Estimates, from a fitted model

For each compound: ML-estimated volume per atom [Å³ per atom]; ML-estimated Debye temperature [K]; ML-estimated melting temperature [K]; ML-estimated highest phonon frequency [THz]
F is 15.15 160 78.0 33
C₆Cs₂N₆Pt is 22.8 140 475 71
Hf₂N₃Ti₂ is 12.06 490 2664 18
Br₂C₁₀O₁₀Re₂Sn is 19.11 190 707 61
O₃P₂Sr₃W₄ is 16.95 320 2023 18
Sc₈Se₃ (C2/m, #12) is 21.4 350 1919 8.3
Cd₇H₄S₂₄Sb₆ is 23.0 200 814 30
Cd₀.₉Zn₀.₁In₂Te₄ is 34.1 160 1058 5.3
MgSi (Cmcm, #63) is 19.03 500 1164 11
Mg₅O₆P is 10.02 790 2181 23
As₃Cl₂H₉O₄Pt (C2/c, #15) is 13.10 210 445 74
K5TlO4 is 20.6 250 1064 14
Ni₀.₅₁Li₀.₄₉Ca₂Si₃ is 20.1 460 1453 14
Er3InS6 is 22.8 270 1655 10
Br₂₈Cs₉Fe₆Hg is 33.0 120 781 7.5
CuInKS₃ is 23.7 230 1041 11
AgGeIrS₄ is 19.16 260 1182 13
LiTlZn2F6 is 12.69 320 931 16
F₄IRb is 19.61 160 541 16
CaCu₃F₁₂K₄ (R-3m, #166) is 14.20 370 1143 17
BiC2OBr9H6S is 21.9 140 384 68
C₅Cl₃FeO₅V is 17.97 240 663 53
CuC5Cl3NF12 is 14.57 210 355 52
CsGaRh is 31.8 130 926 8.6